Within ML-r2SCAN, the (010) surface of OB12C2 (Cm) is found to have an E_surf of 3.18 J/m2.

ZnCrTeWO8 (P1) was studied in ML-HSE06, where its predicted energy band gap equals 2.66 eV.